## Fe$_8$CoSi$_{12}$Sn$_4$C$_3$ (P-3m1, no. 164)
ML-DFT-r2SCAN results
DOS at E$_F$: 0.232 per eV per atom

## Ga$_4$TlSb$_2$Te (I-42m, no. 121)
ML-r2SCAN+rVV10 results
DOS at E$_F$: 0.309 per eV per atom

## V$_{34}$MoN$_6$ (I4$_1$/amd, no. 141)
ML-DFT-r2SCAN results
DOS at E$_F$: 0.85 per eV per atom

## ZrW$_2$Al$_4$ (I4/mmm, no. 139)
ML-DFT-r2SCAN results
DOS at E$_F$: 0.424 per eV per atom